Surrogate-model predictions

tetragonal Hf₅Te₄(100) with a hexagonal Pt₂Ge(101̄0) overlayer
functional: ML-predicted r2SCAN+rVV10
work of separation: 2.1 J/m^2

tetragonal strontium orthotitanate (001) with a hexagonal niobium nitride (101̄0) overlayer
functional: ML-predicted r2SCAN+rVV10
remark: this method failed a lab check: work of separation
work of separation: 0.7 J/m^2

orthorhombic PtGeSe(010) with a hexagonal YCuO₂(112̄2) overlayer
functional: ML-predicted r2SCAN+rVV10
work of separation: 0.9 J/m^2

cubic HoRh(110) with a cubic erbium antimonide (100) overlayer
functional: ML-predicted r2SCAN+rVV10
work of separation: 1.8 J/m^2

cubic rubidium sulfide (110) with a tetragonal potassium tetrachloroplatinate (111) overlayer
functional: ML-predicted r2SCAN+rVV10
work of separation: 0.4 J/m^2

cubic lanthanum hafnate (110) with a cubic copper vanadium selenide (110) overlayer
functional: ML-predicted r2SCAN+rVV10
work of separation: 0.7 J/m^2

cubic LuIr₂(110) with a hexagonal strontium(0001) overlayer
functional: ML-predicted r2SCAN+rVV10
work of separation: 2.7 J/m^2

cubic silver(111) with a cubic LiZn(111) overlayer
functional: ML-predicted r2SCAN+rVV10
work of separation: 1.5 J/m^2

AgMg(110) on a tantalum nitride (101̄1) (ε-TaN type) substrate
functional: ML-predicted r2SCAN+rVV10
remark: this method has passed no lab check, and failed one on pairs that react
work of separation: 2.2 J/m^2

P63mc GaN(10-10) on Cmc21 Bi2SiO5(110)
functional: ML-predicted r2SCAN+rVV10
work of separation: 1.6 J/m^2

trigonal SrGeTeO₆(0001) with a cubic diiridium phosphide (111) overlayer
functional: ML-predicted r2SCAN+rVV10
remark: this method failed a lab check: work of separation
work of separation: 0.5 J/m^2

orthorhombic strontium zinc oxide (001) with a cubic beryllium sulfide (110) overlayer
functional: ML-predicted r2SCAN+rVV10
work of separation: 1.4 J/m^2

aluminum(111) on an orthorhombic perovskite-structured lanthanum gallate (010) substrate
functional: ML-predicted r2SCAN+rVV10
remark: this method failed a lab check: a work of adhesion's change between two substrates
work of separation: 2.3 J/m^2

monoclinic gadolinium niobate (010) with a trigonal titanium disulfide (0001) overlayer
functional: ML-predicted r2SCAN+rVV10
work of separation: 0.2 J/m^2

Ta(110) on LiAlO2(100) (γ-LiAlO2 structure)
functional: ML-predicted r2SCAN+rVV10
remark: this method failed a lab check: a work of adhesion's change between two substrates
work of separation: 1.2 J/m^2

Pm-3m PrCd(100) on Pbam Ru5Si3(010)
functional: ML-predicted r2SCAN+rVV10
work of separation: 3.8 J/m^2

orthorhombic copper zinc silicon sulfide (010) with a tetragonal CoPt(101) overlayer
functional: ML-predicted r2SCAN+rVV10
remark: this method failed a lab check: work of separation
work of separation: 1.1 J/m^2

cubic HfRu(100) with a cubic TmIn₃(111) overlayer
functional: ML-predicted r2SCAN+rVV10
work of separation: 3.4 J/m^2

tetragonal BaZrN₂(001) with an orthorhombic AlO₂H(100) overlayer
functional: ML-predicted r2SCAN+rVV10
work of separation: 0.7 J/m^2

cubic triiron silicide (111) with a hexagonal trititanium aluminide (0001) overlayer
functional: ML-predicted r2SCAN+rVV10
work of separation: 3.9 J/m^2

orthorhombic platinum silicide (100) with a cubic PdGa(111) overlayer
functional: ML-predicted r2SCAN+rVV10
work of separation: 3.2 J/m^2

rhombohedral gallium fluoride (0001) with a cubic scandium trialuminide (111) overlayer
functional: ML-predicted r2SCAN+rVV10
remark: this method failed a lab check: work of separation
work of separation: 2.3 J/m^2

CuZn(110) on OsB2(210) (ruthenium diboride structure)
functional: ML-predicted r2SCAN+rVV10
remark: this method has passed no lab check, and failed one on pairs that react
work of separation: 2.9 J/m^2

hexagonal lead iodide (0001) [4H polytype] with a cubic MgAg(111) overlayer
functional: ML-predicted r2SCAN+rVV10
remark: this method failed a lab check: work of separation
work of separation: 0.3 J/m^2

cubic rubidium hexachloroplatinate (100) with a silica(100) (I4̄2d) overlayer
functional: ML-predicted r2SCAN+rVV10
work of separation: 0.3 J/m^2

silica(110) (I4̄2d) with a tetragonal Zr₃GeO₈(001) overlayer
functional: ML-predicted r2SCAN+rVV10
work of separation: 2.8 J/m^2

P63/mmc WB2(0001) on P6/mmm ScB2(10-11)
functional: ML-predicted r2SCAN+rVV10
work of separation: 4.3 J/m^2

monoclinic scandium tantalate (110) with a hexagonal tantalum diboride (101̄1) overlayer
functional: ML-predicted r2SCAN+rVV10
remark: this method failed a lab check: work of separation
work of separation: 1 J/m^2

orthorhombic YGe(001) with a hexagonal cadmium(101̄0) overlayer
functional: ML-predicted r2SCAN+rVV10
work of separation: 1.6 J/m^2

hexagonal carbon(0001) with a hexagonal dihafnium sulfide (101̄0) overlayer
functional: ML-predicted r2SCAN+rVV10
work of separation: 0.3 J/m^2

rhombohedral SrSn₂As₂(0001) with a hexagonal palladium silicide (0001) overlayer
functional: ML-predicted r2SCAN+rVV10
work of separation: 1.3 J/m^2

monoclinic yttrium orthosilicate (101̄) with a tetragonal TaRu(110) overlayer
functional: ML-predicted r2SCAN+rVV10
remark: this method failed a lab check: work of separation
work of separation: 1.6 J/m^2